Estimates for ideal, clean interfaces

ML-r2SCAN+rVV10 run on TaB(010) grown on Nb3Si(100) finished: work of separation = 4.81 J/m²
ML-r2SCAN+rVV10 run on Fm-3m ScS(100) on Cmce Ga(001) finished: work of separation = 1.13 J/m²
ML-r2SCAN+rVV10 run on AgMg(110) in contact with InTaO4(−111) (wolframite structure) (remark: this method failed a lab check: a work of adhesion's change between two substrates) finished: work of separation = 1.36 J/m²
ML-r2SCAN+rVV10 run on IrSi(101) grown on Ru(0001) finished: work of separation = 4.33 J/m²
ML-r2SCAN+rVV10 run on NdHg(111) grown on PtTe2(0001) finished: work of separation = 1.63 J/m²
ML-r2SCAN+rVV10 run on Ce(001) on LiGaO2(100) (β-NaFeO2 structure) (remark: this method failed a lab check: a work of adhesion's change between two substrates) finished: work of separation = 2.4 J/m²
ML-r2SCAN+rVV10 run on WC(10-10) grown on Cr5B3(101) finished: work of separation = 5.97 J/m²
ML-r2SCAN+rVV10 run on Pm-3n Nb3Pt(110) on Pm-3m HoTl(110) finished: work of separation = 3.41 J/m²